Estimates from a network trained on simulations for materials that may not exist:

H₁₈C₂₁N₈O₃ (No. 43) by ML-r²SCAN → A_U 2.9
PdCu₂In₉ (No. 139), neutral V_In center, In-rich by ML-r²SCAN → defect formation energy (no ionic relaxation) 0.71 eV
Bi₂AgSe (No. 166) by ML-r2SCAN+rVV10 → ε_2^inter(0.5 eV) 49
GdMgPO (Pm) by ML-r2SCAN shifted to the HSE06 gap → RI at 589 nm 2.86